* I41/a HfGeO4(001) on Pna21 MgSiN2(120): ML-r2SCAN+rVV10 (remark: this method failed a lab check) work of separation per unit area 2.56 J/m²